Estimates, from a fitted model

# ML-estimated enthalpy of formation ΔH_f [eV/atom]; ML-estimated Debye temperature [K]; ML-estimated point of fusion [kelvin]
SbH₃ 0.28, 154, 240
Pb₀.₄Y₀.₆Ti₀.₅Co₀.₅O₃ -2.71, 442, 1769
aluminum tin oxide Al₂SnO₅ -2.87, 647, 2096
samarium strontium oxide Sm₂SrO₄ -3.58, 385, 2357
NiPO₅H₃ -1.65, 526, 979
Co0.2325Ni0.6975S -0.49, 359, 1262
zinc bismuth sulfide ZnBi₂S₄ (C2/m, No. 12) -0.49, 199, 1038
Ti5Ge4 -0.73, 444, 1925
hafnium telluride HfTe -0.80, 279, 2238
magnesium oxide Mg₂O -1.95, 621, 1699
Mo₃CBrF₂₁ -2.25, 187, 326
HgGdLiBr₂Cl₄ -1.79, 154, 701
Cs₆Al₂H₂CN₆ -0.60, 178, 843
lithium cadmium nitride LiCdN -0.21, 429, 1249
Cr2W 0.05, 471, 2436
CrSi₀.₆₃Ge₀.₃₇Te₃ -0.29, 216, 1017
Cu₂Sm₃Si₄Te₃P₉ -0.72, 303, 1334
Sr(BrO3)2 -0.82, 257, 776
La-Mg compound LaMg₁₃ -0.05, 360, 915
SrSn2 -0.53, 210, 1144
Nd₄Ba₂SO₉ -3.37, 345, 2062
titanium zinc oxide Ti₃Zn₄O₁₀ -2.59, 523, 1614
CuHgBrO -0.55, 139, 848
Co2PdO4 -1.15, 427, 1569